According to ML-hybrid DFT (HSE06), ZnGeO₂ (space group Pc, No. 7) has a predicted bandgap of 3.0 eV.
At the ML model of a dielectric-dependent hybrid + spin-orbit coupling level, the KTaO₃/Sr₀.₅Ba₀.₅TiO₃ interface grown on NdGaO₃(001) (remark: this method failed a lab check) shows a conduction band offset ΔEc (positive if lower in KTaO₃) of 0.0 eV.
According to ML-DFT (r2SCAN), a Ti₃Ta gate on a-HfO₂, with 2 interfacial O atoms per nm² (remark: a learned potential made the glass; this method failed a lab check) has an effective workfunction Φ_eff of 3.6 eV.
At the ML-r2SCAN+rVV10 with HSE06 band edges level, the Co(0001)/α-cristobalite-type SiO₂(001) interface shows a Schottky barrier to the conduction band of 3.4 eV.